Machine-learning estimates

* stack of two SiSb2Te4 monolayers: ML-r2SCAN+rVV10 (remark: this method failed a lab check) work of separation W_sep 0.33 J/m^2
* NaCaAlO3 (space group C2/m), (100) surface: ML-DFT (r2SCAN) surface energy 0.7 J/m^2
* PoNi2Tl (space group Fm-3m), (111) surface: ML-DFT (r2SCAN) surface energy 0.3 J/m^2
* KMg4S2Se4Y (space group P-3m1), temperature: 300: ML-DFT (r2SCAN) lattice contribution to the thermal conductivity at 300 K (directional average, single isotope per element, r2SCAN + BTE) 8 W/mK
* In0.5Al0.5N/In0.75Al0.25As0.8125P0.1875 heterojunction, strained to Al0.5Ga0.5As0.25Sb0.75 (001): ML-HSE06 + spin-orbit coupling (remark: this method failed a lab check) valence band lineup (In0.5Al0.5N measured from In0.75Al0.25As0.8125P0.1875) -0.5 eV
* Sc6GaFe4Sn (space group P31m): ML-DFT (r2SCAN) plasma energy 2.2 eV
* R-3m Y2C(10-14) on I4/mmm Bi2O2Se(103): ML-r2SCAN+rVV10 with HSE06 band edges (remark: this method failed a lab check) n-type barrier height -0.6 eV
* Co2MgN8 (space group C2/c): ML-hybrid DFT (HSE06) estimated band-gap energy 1.0 eV
* Y6As2Cu (space group Fm-3m), (311) surface: ML-DFT-PBEsol electron work function 3.1 eV
* non-crystalline (SiO2)0.71(Y2O3)0.29: ML-DFT (r2SCAN) (remark: a learned potential made the glass) estimated bandgap with tail states 4.7 eV
* ordered Zr0.75Ti0.25O2 (space group I-42m): ML-DFT (r2SCAN) total (electronic + ionic) dielectric constant 41
* non-crystalline Al0.77Mg0.19Ba0.04O1.131N0.169: ML-r2SCAN with HSE06's shift (remark: a learned potential made the glass; this method failed a lab check) estimated Tauc band gap 4.8 eV